Estimated by a model fitted to DFT

[ML-predicted HSE06 hybrid DFT] A-type lanthana, silicon-chlorine pair (Si_{La}–Cl_{i}): binding energy (positive means attraction) for Si_{La} (q = +1) + Cl_{i} (q = 0) -> (Si_{La}-Cl_{i}) (q = +1) = 0.75 eV
[surrogate HSE06 hybrid DFT] α-aluminum oxide, calcium-chlorine pair (Ca_{Al}–Cl_{i}): binding energy (positive means attraction) for Fermi level at the valence band maximum = 0.18 eV
[ML-HSE06 hybrid DFT] calcium fluoride (space group Fm-3m, cubic), fluorine-tantalum pair (F_{Ca}–Ta_{Ca}): binding energy (positive means attraction) for neutral pair from neutral constituents = 5.46 eV
[ML-HSE06 hybrid DFT] α-quartz silicon dioxide (space group P3_221, trigonal), arsenic-potassium pair (As_{Si}–K_{i}): binding energy (positive means attraction) for As_{Si} (q = -1) + K_{i} (q = +1) -> (As_{Si}-K_{i}) (q = 0) = 1.72 eV
[estimated HSE06 hybrid DFT] gallium(III) phosphide, aluminum-indium pair (Al_{Ga}–In_{Ga}): binding energy (positive means attraction) for Fermi level in the middle of the gap = 0.02 eV
[estimated HSE06 hybrid DFT] wurtzite ZnO (space group P63mc), Si on Zn's site next to Y on Zn's site: binding energy (positive means attraction) for Si_{Zn} (q = +2) + Y_{Zn} (q = +1) -> (Si_{Zn}-Y_{Zn}) (q = +3) = -0.87 eV
[estimated HSE06 hybrid DFT] germanium, gallium-nickel pair (Ga_{Ge}–Ni_{i}): binding energy (positive means attraction) for Ga_{Ge} (q = -1) + Ni_{i} (q = 0) -> (Ga_{Ge}-Ni_{i}) (q = -1) = 0.11 eV
[estimated HSE06 hybrid DFT] monoclinic zirconium dioxide (space group P2_1/c, monoclinic), calcium-zirconium pair (Ca_{Zr}–Zr_{i}): binding energy (positive means attraction) for Ca_{Zr} (q = -2) + Zr_{i} (q = +4) -> (Ca_{Zr}-Zr_{i}) (q = +2) = 2.42 eV
[surrogate HSE06 hybrid DFT] monoclinic hafnia (space group P2_1/c, monoclinic), fluorine-niobium pair (F_{O}–Nb_{Hf}): binding energy (positive means attraction) for F_{O} (q = +1) + Nb_{Hf} (q = +1) -> (F_{O}-Nb_{Hf}) (q = +2) = -0.31 eV
[ML-HSE06 hybrid DFT] zinc-blende ZnS (space group F-43m), Na on Zn's site next to Si on Zn's site: binding energy (positive means attraction) for Fermi level at the valence band maximum = 1.04 eV
[estimated HSE06 hybrid DFT] wurtzite beryllia (space group P6_3mc, hexagonal), phosphorus-vacancy pair (P_{Be}–Vac_{Be}): binding energy (positive means attraction) for P_{Be} (q = +1) + Vac_{Be} (q = -2) -> (P_{Be}-Vac_{Be}) (q = -1) = 1.57 eV
[surrogate HSE06 hybrid DFT] silicon, iron-hydrogen pair (Fe_{i}–H_{i}): binding energy (positive means attraction) for Fe_{i} (q = 0) + H_{i} (q = +1) -> (Fe_{i}-H_{i}) (q = +1) = 0.71 eV
[estimated HSE06 hybrid DFT] HfZrO4 (space group Pc), C on O's site next to W on Zr's site, an ordered alloy: binding energy (positive means attraction) for C_{O} (q = -2) + W_{Zr} (q = -3) -> (C_{O}-W_{Zr}) (q = -5) = -0.25 eV
[ML-predicted HSE06 hybrid DFT] sinoite (disilicon dinitride oxide), fluorine-tin pair (F_{O}–Sn_{Si}): binding energy (positive means attraction) for Fermi level at the conduction band minimum = 0.16 eV
[surrogate HSE06 hybrid DFT] 2H-tungsten diselenide, rhenium-sulfur pair (Re_{W}–S_{Se}): binding energy (positive means attraction) for neutral pair from neutral constituents = -0.04 eV
[estimated HSE06 hybrid DFT] β-silicon nitride, barium-germanium pair (Ba_{Si}–Ge_{Si}): binding energy (positive means attraction) for Ba_{Si} (q = +2) + Ge_{Si} (q = 0) -> (Ba_{Si}-Ge_{Si}) (q = +2) = 0.21 eV
[ML-predicted HSE06 hybrid DFT] β-gallium(III) oxide (space group C2/m, monoclinic), iodine-sulfur pair (I_{O}–S_{O}): binding energy (positive means attraction) for neutral pair from neutral constituents = 0.15 eV
[ML-HSE06 hybrid DFT] wurtzite AlN (space group P63mc), Lu on Al's site next to O on N's site: binding energy (positive means attraction) for Lu_{Al} (q = 0) + O_{N} (q = -1) -> (Lu_{Al}-O_{N}) (q = -1) = 0.92 eV
[ML-estimated HSE06 hybrid DFT] indium(III) phosphide, boron-gallium pair (B_{In}–Ga_{P}): binding energy (positive means attraction) for neutral pair from neutral constituents = 0.68 eV
[estimated HSE06 hybrid DFT] gallium(III) arsenide, barium-lithium pair (Ba_{Ga}–Li_{Ga}): binding energy (positive means attraction) for Ba_{Ga} (q = 0) + Li_{Ga} (q = -2) -> (Ba_{Ga}-Li_{Ga}) (q = -2) = 0.45 eV
[surrogate HSE06 hybrid DFT] 2H-molybdenum disulphide (space group P6_3/mmc, hexagonal), silver-vacancy pair (Ag_{Mo}–Vac_{Mo}): binding energy (positive means attraction) for Ag_{Mo} (q = 0) + Vac_{Mo} (q = -1) -> (Ag_{Mo}-Vac_{Mo}) (q = -1) = 1.78 eV
[ML-HSE06 hybrid DFT] zircon-type hafnium orthosilicate, aluminum-hafnium pair (Al_{Hf}–Hf_{O}): binding energy (positive means attraction) for Fermi level in the middle of the gap = 2.56 eV
[ML-predicted HSE06 hybrid DFT] magnesia, fluorine-oxygen pair (F_{O}–O_{i}): binding energy (positive means attraction) for F_{O} (q = +1) + O_{i} (q = 0) -> (F_{O}-O_{i}) (q = +1) = 0.09 eV
[surrogate HSE06 hybrid DFT] cubic diamond (carbon), germanium-cobalt pair (Ge_{C}–Co_{i}): binding energy (positive means attraction) for Ge_{C} (q = 0) + Co_{i} (q = -1) -> (Ge_{C}-Co_{i}) (q = -1) = 0.69 eV